Neural-network predictions for known or invented materials (not calculations)

[ML-r²SCAN] BaAgGa2Sn (space group Imm2): cohesive energy per atom = 3.2 eV/atom
[ML-r²SCAN] La3Cu2Zn7 (space group R-3m): cohesive energy per atom = 2.8 eV/atom
[ML-r²SCAN+rVV10] monoclinic nickel cobalt germanide (Ni6CoGe) (space group Pm, monoclinic): cohesive energy per atom = 4.9 eV/atom
[ML-r²SCAN] orthorhombic MoLaSr2O5N (space group Cmc2_1, orthorhombic): cohesive energy per atom = 6.0 eV/atom